formula & space group & system & functional & remark & result \\
\hline
amorphous Al54Ca29P17 oxide & - & - & ML-r²SCAN+rVV10 & a learned potential made the glass & ρ 2.90 g/cm³ \\
monolayer SnSe on Pt(100) & - & - & ML-r²SCAN+rVV10 & - & rigid work of separation 2.66 J/m^2 \\
Ba3 Sn2 & P4/mbm, #127 & (201)-oriented surface & ML-r²SCAN+rVV10 & - & surface energy per unit area 0.57 J/m^2 \\
SrAs(10-10) with an InBi(001) overlayer & - & - & ML-r²SCAN+rVV10 with HSE06 band edges & this method failed a lab check & Φ_Bn 0.11 eV \\
Ni(111)/1L-antimonene & - & - & ML-r²SCAN+rVV10 with HSE06 band edges & this method failed a lab check & Φ_Bn 0.89 eV \\
Sr2SiGeSe5 & P4/mmm & - & ML-r²SCAN+rVV10 & - & shear modulus of elasticity 21.6 GPa \\
TiCuSn7H8Ru21 & Pm-3m & - & ML-r²SCAN+rVV10 & - & ΔE_f -0.05 eV/atom \\
Cl4 Hg1 Na2 & P-3m1, #164 & - & ML-r²SCAN+rVV10 & - & predicted bandgap 3.01 eV \\
SrAl4O7(100) on a Bi2Se3(0001) substrate & - & - & ML-r²SCAN+rVV10 with HSE06 band edges & - & VBO (SrAl4O7 relative to Bi2Se3) -0.93 eV \\
N1 Sc2 Sr1 Zn1 & Cmcm, #63 & - & ML-DFT-r2SCAN & - & bulk modulus 64 GPa \\
Co1 Cu6 Ir2 Ni1 Y1 & Pmn2_1, #31 & - & ML-DFT-r2SCAN & - & ΔE_f -0.11 eV/atom \\
InSnS3 & P-31m & - & ML-DFT-r2SCAN & - & ε_∞ (r2SCAN) 6.85 \\
As8 Ga6 Ge1 Hg1 & F-43m, #216 & - & ML-DFT-r2SCAN & - & shear modulus of elasticity 40.7 GPa \\
K1 O6 Sb1 Te1 & Imma, #74 & (011)-oriented surface & ML-DFT-r2SCAN & - & ionization potential (IP) 4.82 eV \\
amorphous 47.9SnO2-19.8In2O3-32.3GeO2 (mol%) & - & - & ML-r²SCAN+rVV10 & a learned potential made the glass & E 106 GPa \\
F6 Mn1 Pb1 Zn1 & P-31c, #163 & (0001)-oriented surface, from the bulk band edges & ML-r²SCAN+U & - & ionization potential (IP) 5.56 eV \\
Cl1 N1 Ni1 & Pmmn, #59 & - & ML-r²SCAN+rVV10 & - & ΔE_f -0.32 eV/atom \\
Ge1 Rh1 V6 & Pm-3, #200 & neutral vanadium vacancy (Vac_V), vanadium-rich environment & ML-DFT-r2SCAN & - & E_form 2.53 eV \\
IrTa3O9 & P63 & - & ML-DFT-r2SCAN & - & shear modulus of elasticity 78 GPa \\
Mg3HgO4 & Cmmm & La on Hg's site & ML-DFT-HSE06 & further charges may be stable & (+/0) CTL above the VBM 2.14 eV \\
F2 Ge1 O1 & P2_1, #4 & - & ML-GW (G0W0 from r²SCAN) & - & predicted bandgap 8.35 eV \\
As(01-12)/1L-SnS2 & - & - & ML-r²SCAN+rVV10 & - & rigid work of separation 0.33 J/m^2 \\
Ga1 O4 Ru1 & Cmmm, #65 & (001)-oriented surface & ML-DFT-r2SCAN & - & E_vac − E_F 6.03 eV \\
In1 P4 & P6/mmm, #191 & - & ML-DFT-PBEsol & - & shear modulus of elasticity 27.1 GPa \\
Ac1 Al3 Ni1 & Pnma, #62 & (001)-oriented surface & ML-DFT-r2SCAN & - & E_vac − E_F 3.09 eV \\
Ni1 O5 Si2 & P-1, #2 & - & ML-DFT-HSE06 & - & predicted bandgap 5.00 eV \\
β-Al0.25Ga1.75O3/β-Ga2O3 on β-AlIn0.5Ga0.5O3(−201) & - & - & an ML model of a dielectric-dependent hybrid + SOC & this method failed a lab check & CBO (β-Ga2O3 relative to β-Al0.25Ga1.75O3) -0.16 eV \\
ordered K0.5Na0.5PbCl3 & R3, #146 & - & ML-r²SCAN+rVV10 & - & conduction-band effective mass 1.27 m_e \\
Am1 Ba2 Cd1 O6 & Fm-3m, #225 & Ba vacancy (V_Ba) & ML-DFT-HSE06 & further charges may be stable & (0/-) CTL above the VBM 0.37 eV \\
C12H6N4 & P-1 & - & ML-r²SCAN+rVV10 & - & conduction-band effective mass 3.5 m_e \\
PdPt2B & Pmmn & - & ML-DFT-r2SCAN & - & intraband plasma frequency 5.75 eV \\
CdO(100) with a NiSi(001) overlayer & - & - & ML-r²SCAN+rVV10 with HSE06 band edges & this method failed a lab check & Φ_Bn -1.05 eV \\